Estimates, from a fitted model

Table. ML-estimated effective electron mass [m_e].
KBeSb, 0.453
Cd1.15In1.649As0.051Sn0.15O4, 0.229
Ce2In3Sb3P2, 0.63
AsO0.43S0.57, 0.99
Cs7NbP4, 0.67
FeZn3InO6, 1.22
Rb2CeCl6 (P-3m1), 45.5
SiTeS, 0.68
SrZnTe2 (R-3m, #166), 0.273
Al2Fe2.86Co0.14Si3 (P-1, #2), 2.42